Neural-network predictions for materials that may not exist (not first-principles results):

Calculations on Na2HgO2(001) on a SnF4(001) substrate with ML-r2SCAN+rVV10 (remark: this method failed a lab check) yield a work of separation of 0.38 J m-2.
With ML-hybrid DFT (HSE06), we obtain for the (1 0 1) facet of Mg2TeO (I-42d, #122) (from the bulk band edges) an ionisation energy of 5.94 eV.
Calculations on an In0.25Ga0.75As0.625P0.375/InxAl1−xP (x = 0.75) heterostructure, pseudomorphic on GaAs(001) with ML-HSE06+SOC (remark: this method failed a lab check) yield a valence band step from In0.75Al0.25P to In0.25Ga0.75As0.625P0.375 of 0.40 eV.
Calculations on Sr2Ag2AsP (P-6m2) (at 300 K) with ML-r2SCAN+rVV10 yield a lattice thermal conductivity κl in the absence of isotopic disorder of 2.61 W/m-K.